Pb2HfTiO6 (110) (P4mm), from the bulk band edges
functional: ML-r2SCAN
ionization potential (IP): 5.48 eV

MgRuS2 (0001) (P-3m1), from the bulk band edges
functional: ML-HSE06
ionization potential (IP): 5.38 eV